Machine-learning estimates for known or invented materials.

GaO2 [P21/c] by ML-DD-r2SCANH with spin-orbit coupling -> predicted E_g 4.9 eV
Sc2Ir12P7 [P-6] by ML-r2SCAN -> predicted E_g 0.0 eV
Mn₃Rh₄Sb [I4/mmm, #139], neutral V_Sb, Sb-rich by ML-r2SCAN -> ΔE_f 3.3 eV
Hf₂TiO₆ [P1̄, #2] by ML-r2SCAN (remark: without LO-TO splitting) -> top zone-centre optical mode 813 cm^-1
rhombohedral RbSmO₂(101̄1)/fcc Cu(111) junction by ML-r2SCAN+rVV10 (remark: this method failed a lab check) -> work of separation 0.9 J/m2
CoNb₂O₆ [Pbcn, #60], (100) surface, from the bulk band edges by ML-HSE06 -> ionization potential (IP) 6.2 eV
melt-quenched amorphous Sn₆As₂₆Sb₃₉Te₂₉ by ML-r2SCAN+rVV10 (remark: a learned potential made the glass) -> volumetric mass density 5.9 g/cm3
Co3GeO4F2 [Pnma], (100) surface, from the bulk band edges by ML-r2SCAN+U -> ionization potential (IP) 6.8 eV
BaGa₂O₄ [R3, #146] by ML-r2SCAN (remark: without LO-TO splitting) -> top zone-centre optical mode 797 cm^-1
C₂H₆CuI₂ [P1̄, #2] by ML-r2SCAN+rVV10 -> formation enthalpy -0.2 eV/atom
RbGdCdTe3 [Cmcm], neutral Te vacancy, Te-rich by ML-r2SCAN -> ΔE_f 2.4 eV
Zr3Sc5Ta [P63/mcm] by ML-r2SCAN -> predicted E_g 0.0 eV
CuNi₃P₂ [C2/m, #12] by ML-r2SCAN, quasi-harmonic to first order -> direction-averaged linear expansion coefficient α_L(300 K) computed with the r2SCAN functional 13 ×10⁻⁶ K⁻¹
Mg₂Pt₇Au [P1, #1] by ML-r2SCAN -> formation enthalpy -0.5 eV/atom
Ba3InSb3 [Pnma], (001) surface, from the bulk band edges by ML-r2SCAN+rVV10 -> ionization potential (IP) 2.7 eV
La₅Cu₅Sb₂Pd₄ [P2₁/c, #14] by ML-r2SCAN -> B_0 82 GPa
Pr4IrSn8 [Pmm2], (101) surface by ML-r2SCAN -> specific surface energy 0.9 J/m2
LaSi3 [I4/mmm], (301) surface by ML-r2SCAN -> specific surface energy 0.8 J/m2
Pb4TiGe3O12 [R3m] by ML-HSE06 -> high-frequency relative permittivity 5.4
Sn₃SiO₈ [I4̄2m, #121], single Sn ↔ Si site swap, charge: 0 by ML-r2SCAN -> ΔE for site exchange of a nearby atom pair 1.5 eV
Cu₃Rh₂ [P4/nmm, #129] by ML-r2SCAN -> elastic shear modulus 77 GPa
interface between a-AlTaO₄ and 1L-WSe₂ by ML-r2SCAN with hybrid band edges (remark: a learned potential made the glass; this method failed a lab check) -> conduction-band edge of AlTaO₄ above that of WSe₂ 0.7 eV
O-doped Mo at 700 K by ML-r2SCAN -> free energy change per solute atom on segregation from the bulk to grain boundaries -2.7 eV
melt-quenched amorphous (ZrO₂)₀.₈₈₄(Ta₂O₅)₀.₀₅₃(SiO₂)₀.₀₆₃ by ML-r2SCAN+rVV10 (remark: a learned potential made the glass) -> volumetric mass density 5.6 g/cm3